# Properties predicted by machine learning (not simulated directly)

At the ML-r2SCAN meta-GGA level, TiRe on top of AlGaSb2(110) shows an interface energy of 0.45 J m⁻².

According to ML-r²SCAN and HSE06, Cr2(ZnN2)3 (R-3c) has an electronic part of the relative permittivity (εel) of 9.2.

At the ML-HSE06 + SOC level, GaAs/In0.125Al0.6875Ga0.1875As0.375P0.625 on GaP(001) (remark: this method failed a lab check) shows a VBM of GaAs relative to In0.125Al0.6875Ga0.1875As0.375P0.625 of 0.75 eV.

At the ML-r²SCAN+rVV10 level, amorphous Zn64B20Se16 oxide (remark: a learned potential made the glass) shows a formation energy per atom of -1.79 eV/atom.

At the ML-r²SCAN+rVV10 level, a germanium(II) sulfide(111) slab (Pnma) (from the bulk band edges) shows an ionization energy of 5.20 eV.

At the ML-DD-RSH-CAM level, a B antisite on the Se site in Au2B2Se3S (C2) (remark: further charges may be stable) shows a donor level (0/+) above Ev of 0.38 eV.

According to ML-r2SCAN meta-GGA, the (11-23) surface of La2Y6ScGa2Au4 (R3) has a work function of 3.19 eV.

According to ML-HSE06 hybrid DFT, Mg substituting for Sc in ScAl3C3 (P63/mmc) (remark: further charges may be stable) has an acceptor level (-/0) above Ev of 0.00 eV.

According to ML-r²SCAN+rVV10 with HSE06 band edges, GaSe monolayer/ZrC(100) (remark: this method failed a lab check) has an n-type SBH of 0.51 eV.

According to ML-r2SCAN meta-GGA, melt-quenched amorphous Co0.76B0.13W0.11 (remark: a learned potential made the glass) has a mass density (ρ) of 10.32 g/cc.

According to ML-r²SCAN+D3, glassy Se0.49Ge0.34Sb0.17 (remark: a learned potential made the glass) has a predicted E_gap (excl. tail states) of 1.32 eV.

At the ML-r²SCAN+U and HSE06 level, CaY2RhO6 (P-1) shows an electronic part of the relative permittivity (εel) of 4.70.

At the ML-r2SCAN meta-GGA level, ZrNbIr (I4mm) shows a ħω_p of 4.91 eV.

At the ML-r2SCAN meta-GGA level, C21H16N2O (Cc) shows a mean linear CTE at 300 K of 20.9 ×10⁻⁶ K⁻¹.

According to ML-r2SCAN meta-GGA, melt-quenched amorphous W0.54Pd0.25Co0.21 (remark: a learned potential made the glass; the modulus is about 15% above a fully relaxed glass's) has an elastic modulus of 166 GPa.

According to ML-r2SCAN meta-GGA, strontium acetylide (Cmce) has a formation enthalpy of -0.03 eV/atom.

At the ML-r²SCAN+rVV10 level, the (010) surface of CsBeCrTe3 (Cmcm) shows a work function of 1.88 eV.

According to ML-r2SCAN meta-GGA, glassy Al0.51Si0.22Y0.14Ti0.13O1.68 (remark: a learned potential made the glass) has a predicted Eg including tail states of 3.35 eV.

At the ML-r2SCAN meta-GGA level, Sc in dilute solid solution in fcc indium metal shows a solution enthalpy referenced to the pure solute element of -0.88 eV.

At the ML-r2SCAN meta-GGA level, Fr2NaLiBe2H8 (Cm) shows a conduction-band effective mass of 0.68 m0.

According to ML-r²SCAN with HSE06 band edges, interstitial As in Ba6Bi2SbAs (P21/c) (remark: further charges may be stable) has an acceptor level (-/0) above Ev of 0.67 eV.

At the ML-r2SCAN meta-GGA level, Zr3RuPt3 (Imm2) shows a ħω_p of 3.65 eV.

At the ML-r²SCAN+rVV10 level, W(110) deposited on KCl(110) (remark: this method failed a lab check) shows an ideal work of separation of 0.54 J m⁻².

According to an ML model of a learned potential, amorphous Si54Ti34Sc12 oxynitride with 10% N has a mass density (ρ) of 2.99 g/cc.

According to ML-r²SCAN+rVV10 with HSE06 band edges, YB12(110) (Fm-3m) deposited on InSe(0001) (R3m) (remark: this method failed a lab check) has an n-type SBH of 0.26 eV.

According to ML-r2SCAN meta-GGA, crystalline NbN on top of amorphous HfSiO4 (remark: a learned potential made the glass; this method failed a lab check) has an effective work function of 3.91 eV.

At the ML-r2SCAN meta-GGA level, SrCaHf2O6 (Pmc21) shows a formation enthalpy of -3.66 eV/atom.

At the ML-r2SCAN meta-GGA level, La3Al12FeCu4Ni2 (Amm2) shows a formation enthalpy of -0.47 eV/atom.

At the ML-r2SCAN meta-GGA level, HfTl on top of amorphous HfO2, with 2 O/nm² at the interface (remark: a learned potential made the glass; this method failed a lab check) shows an effective work function of 3.66 eV.

At the ML-r²SCAN+rVV10 with HSE06 band edges level, α-In2Se3 monolayer (octahedral In down)/Mg(10-10) (remark: this method failed a lab check) shows an n-type SBH of -0.40 eV.

According to ML-r2SCAN meta-GGA, a BaAl3(11-24) slab (P63/mmc) has a work function of 3.05 eV.

At the ML-r2SCAN meta-GGA level, melt-quenched amorphous Y0.37P0.32Ta0.17Fe0.14 (remark: a learned potential made the glass; the modulus is about 15% above a fully relaxed glass's) shows an elastic modulus of 98 GPa.